Neural-network predictions for known or invented materials (not first-principles results)

Crystal; Theory; Remark; Energy of formation [eV per atom]
glassy SiO2–La2O3 (98.5 mol% SiO2, 1.5 mol% La2O3); ML-r²SCAN; a learned potential made the glass; -2.95
amorphous Mg55Si29Al16 oxide; ML-r²SCAN; a learned potential made the glass; -2.95
amorphous La53Al32Si15 oxide; ML-r²SCAN; a learned potential made the glass; -3.43
amorphous Si94Sc6 oxynitride with 37% N; ML-r²SCAN; a learned potential made the glass; -2.16
glassy Al2O3–La2O3–Ta2O5–SiO2 (41.1 mol% Al2O3, 23.2 mol% La2O3, 14.3 mol% Ta2O5, 21.4 mol% SiO2); ML-r²SCAN; a learned potential made the glass; -3.28
glassy Si0.54Ti0.46O1.02N0.65; ML-r²SCAN; a learned potential made the glass; -2.15
glassy Si0.86Ta0.08Al0.06O1.59N0.28; ML-r²SCAN; a learned potential made the glass; -2.58
amorphous Sb70Mg21Al9 oxynitride with 36% N; ML-r²SCAN; a learned potential made the glass; -1.43
glassy Sb27Te39Se34 (at.%); ML-r2SCAN+D3; a learned potential made the glass; -0.04
amorphous Al56As30Y14 oxynitride with 22% N; ML-r²SCAN; a learned potential made the glass; -2.50
glassy SiO2–Ta2O5 (77.3 mol% SiO2, 22.7 mol% Ta2O5); ML-r²SCAN; a learned potential made the glass; -2.93
amorphous Si50Al40La10 oxide; ML-r²SCAN; a learned potential made the glass; -3.08
glassy Si0.73Y0.17Ti0.1O1.17N0.5; ML-r²SCAN; a learned potential made the glass; -2.46
glassy Si0.51Al0.44Ti0.05ON0.52; ML-r²SCAN; a learned potential made the glass; -2.31
amorphous As37Si7Te51S5; ML-r2SCAN+D3; a learned potential made the glass; 0.07
amorphous Sb22Ge15Se63; ML-r2SCAN+D3; a learned potential made the glass; -0.19